Compound & Symmetry & Theory & Estimated electronic band gap E_g with SOC included [eV] \\
\hline
Li3Mn2SbO6 & C2/m & ML-DFT-HSE06 & 3.08 \\
Y3PdPt2 & Cmmm & ML-DFT-r2SCAN & 0.00 \\